Surrogate-model predictions

At the ML-HSE06 level, Ca on La's site next to Y on La's site in hexagonal La2O3 (remark: shallow levels aren't counted) shows a E_C − ε(0/-1) of 4.59 eV.
At the ML-predicted HSE06 level, the nearest-neighbour pair of a single Mn interstitial and the C_N substitutional defect in wurtzite GaN [P63mc] (remark: shallow levels aren't counted) shows a distance of the +1/0 level below the conduction band of 0.93 eV.